Estimates, from a fitted model

Columns: ML-estimated highest phonon frequency ω_max [wavenumbers]; ML-estimated formation energy [eV/atom]; ML-estimated θ_D [K]; ML-estimated Young's modulus E [GPa]
GaN₀.₉₇As₀.₀₃ [No. 186]: 704, -0.70, 620, 270
ZnKSe₂O₈ [No. 14]: 957, -1.19, 290, 47
Er-In-Ir compound ErIn₅Ir: 193, -0.45, 240, 110
LiBr₀.₃₅Cl₀.₆₅: 227, -2.02, 340, 47
KCuN₂ (potassium copper nitride): 1551, 0.08, 270, 38
CeH₄C₄O₁₀: 3016, -1.58, 350, 43
CuSe₂I: 218, -0.19, 170, 34
Nb₃Br₇ (niobium bromide): 310, -1.11, 180, 39
Sr3Ca6Mo8O31: 890, -2.70, 380, 90
FOTi: 637, -3.38, 530, 150
CuAl₀.₀₆Cr₀.₉₄O₂ (copper aluminum chromium oxide) [No. 166]: 724, -1.77, 470, 160
YbHO: 1240, -2.17, 340, 110
TaI₂Br₂: 254, -0.79, 120, 25
Y₂CoO₄ (yttrium cobalt oxide): 669, -3.14, 460, 170
Mg₁.₉₆Cd₀.₀₄SnS₄ (magnesium cadmium tin sulfide): 395, -1.17, 330, 70
Ca7SbTe3PO10: 893, -2.63, 320, 72
Dy₂CoO₄ (dysprosium cobalt oxide): 661, -3.12, 390, 170
Sm₂Ta₃N₇ (samarium tantalum nitride) [No. 15]: 821, -1.46, 450, 310
CeZrMnMo2O11: 925, -2.68, 370, 100
Y4.85Sm0.15Bi3: 181, -0.89, 210, 90
CaIr₀.₂Pt₀.₈O₃ (calcium iridium platinum oxide): 669, -1.81, 380, 160
CaAl2As2O7 [R32]: 951, -2.61, 400, 77
Ag2PdF6: 562, -1.32, 190, 30
GaSi₂ (gallium silicide): 420, 0.00, 420, 110